Estimates from a network trained on simulations for materials that may not exist:

Ag2BaGeTe3Se (space group Cm), tellurium-on-selenium antisite, at the allowed chemical potentials that minimize its formation energy by ML-r2SCAN+rVV10 with HSE06 band edges (remark: further charges may be stable) → defect formation enthalpy with the Fermi energy at midgap 0.01 eV
Zn6GaMo2N9 (space group Fm-3m), gallium interstitial, at the allowed chemical potentials that minimize its formation energy by ML-r2SCAN with HSE06 band edges (remark: further charges may be stable) → defect formation enthalpy with the Fermi energy at midgap 2.62 eV
calcium-ferrite-type CaCo2O4, hydrogen interstitial, at the allowed chemical potentials that minimize its formation energy by ML-r2SCAN with HSE06 band edges (remark: further charges may be stable) → defect formation enthalpy with the Fermi energy at midgap 1.61 eV
ZnGeO3 (space group R3c), zinc-site lithium, at the allowed chemical potentials that minimize its formation energy by ML-r2SCAN with HSE06 band edges (remark: further charges may be stable) → defect formation enthalpy with the Fermi energy at midgap 0.63 eV
AlN (space group P42/mnm), Al vacancy, in the growth that favours it most by ML-r2SCAN with HSE06 band edges (remark: further charges may be stable) → defect formation enthalpy with the Fermi energy at midgap 6.69 eV
Ga2Se2S (space group C2/m), Sn on Ga's site, in the growth that favours it most by ML-r2SCAN+rVV10 with HSE06 band edges (remark: further charges may be stable) → defect formation enthalpy with the Fermi energy at midgap 0.76 eV
Sr2SiS4 (space group P21), Sr vacancy, in the growth that favours it most by ML-r2SCAN with HSE06 band edges (remark: further charges may be stable) → defect formation enthalpy with the Fermi energy at midgap -0.21 eV
Sc2WO6 (space group P212121), interstitial F by an ML model of the study of a defect (r2SCAN, against HSE06's band edges) (remark: further charges may be stable) → ΔE_f of the defect at midgap under optimal growth conditions for its formation 2.26 eV
Ba2GeSb4S10 (space group P42/mbc), In on Sb's site, in the growth that favours it most by ML-r2SCAN+rVV10 with HSE06 band edges (remark: further charges may be stable) → defect formation enthalpy with the Fermi energy at midgap 0.58 eV
TiO2 (space group P21/c), titanium-site rhodium, at the allowed chemical potentials that minimize its formation energy by ML-r2SCAN with HSE06 band edges (remark: further charges may be stable) → defect formation enthalpy with the Fermi energy at midgap 1.00 eV
PbZn4O5 (space group I-4m2), oxygen vacancy, at the allowed chemical potentials that minimize its formation energy by ML-r2SCAN with HSE06 band edges (remark: further charges may be stable) → defect formation enthalpy with the Fermi energy at midgap 0.89 eV
Mg2GaPN4 (space group Pmn21), Li on Mg's site, in the growth that favours it most by ML-r2SCAN with HSE06 band edges (remark: further charges may be stable) → defect formation enthalpy with the Fermi energy at midgap 0.73 eV
BaCaSi (space group Pnma), calcium-site lithium, at the allowed chemical potentials that minimize its formation energy by ML-r2SCAN with HSE06 band edges (remark: further charges may be stable) → defect formation enthalpy with the Fermi energy at midgap 0.53 eV
KNaMgBr4 (space group Cmmm), sodium-on-magnesium antisite, at the allowed chemical potentials that minimize its formation energy by ML-r2SCAN with HSE06 band edges (remark: further charges may be stable) → defect formation enthalpy with the Fermi energy at midgap 0.06 eV
Ca6TiO8 (space group I-42d), oxygen interstitial, at the allowed chemical potentials that minimize its formation energy by ML-r2SCAN with HSE06 band edges (remark: further charges may be stable) → defect formation enthalpy with the Fermi energy at midgap 1.37 eV
V2WO8 (space group Cm), C on O's site, in the growth that favours it most by ML-r2SCAN with HSE06 band edges (remark: further charges may be stable) → defect formation enthalpy with the Fermi energy at midgap 1.95 eV
KInAs4 (space group Pnma), arsenic vacancy, at the allowed chemical potentials that minimize its formation energy by ML-r2SCAN+rVV10 with HSE06 band edges (remark: further charges may be stable) → defect formation enthalpy with the Fermi energy at midgap 1.34 eV
MgNbVO6 (space group P42nm), oxygen interstitial, at the allowed chemical potentials that minimize its formation energy by ML-r2SCAN with HSE06 band edges (remark: further charges may be stable) → defect formation enthalpy with the Fermi energy at midgap 2.81 eV
Fe4HgSe6S (space group Fdd2), sulfur vacancy, at the allowed chemical potentials that minimize its formation energy by ML-r2SCAN+rVV10 with HSE06 band edges (remark: further charges may be stable) → defect formation enthalpy with the Fermi energy at midgap 1.38 eV
GdCu3O3 (space group P2/m), Cu vacancy, in the growth that favours it most by ML-r2SCAN with HSE06 band edges (remark: further charges may be stable) → defect formation enthalpy with the Fermi energy at midgap 0.27 eV
Cd3Sc2Pt3O12 (space group Ia-3d), oxygen vacancy by an ML model of the study of a defect (r2SCAN, against HSE06's band edges) (remark: further charges may be stable) → ΔE_f of the defect at midgap under optimal growth conditions for its formation 1.80 eV
Ba3Y2O6 (space group I4/mmm), barium-site rubidium, at the allowed chemical potentials that minimize its formation energy by ML-r2SCAN with HSE06 band edges (remark: further charges may be stable) → defect formation enthalpy with the Fermi energy at midgap -0.33 eV
CdZn3S4 (space group P-43m), hydrogen interstitial, at the allowed chemical potentials that minimize its formation energy by ML-r2SCAN with HSE06 band edges (remark: further charges may be stable) → defect formation enthalpy with the Fermi energy at midgap 1.68 eV
Bi2O2Se (space group C2/c), oxygen vacancy, at the allowed chemical potentials that minimize its formation energy by ML-r2SCAN with HSE06 band edges (remark: further charges may be stable) → defect formation enthalpy with the Fermi energy at midgap -0.19 eV